Estimates, from a fitted model

For each compound: ML-estimated dielectric constant ε_∞; ML-estimated volume per atom [Å³]
Rb3VN10 | 3.20, 18.00
BeZn2S3 | 5.1, 17.84
ZnSc2S0.5Se3.5 | 6.8, 23.1
La2Sb0.92Ta0.08O2 | 8.3, 22.7
Ga7Ge3SbTe3Se3 | 9.8, 25.9
trigonal BeCu2SnS4 (beryllium copper tin sulfide) (space group #144) | 6.9, 18.42
Mn3Sb10S18 | 11.0, 23.2
Cs4PtO4 (cesium platinum oxide) | 3.70, 24.5